# ML estimates for materials that may not exist (not simulated directly)

When a (1 0 -1) slab of Ba3CaMg3Sn5Ir2 in C2/m is calculated with ML-RPBE, the adsorption energy of H by RPBE is -0.32 eV.
When Fd-3m ScNi2(111) on P63/mmc BN(0001) is calculated with ML-r²SCAN+rVV10 (remark: this method failed a lab check), the work of separation is 0.65 J/m².